Surrogate-model predictions

ML-r2SCAN+rVV10 run on Pd(001) deposited on Si-terminated Mo3Si(110) (remark: this method has passed no lab check, and failed one on pairs that react) finished: work of separation = 4.3 J/m²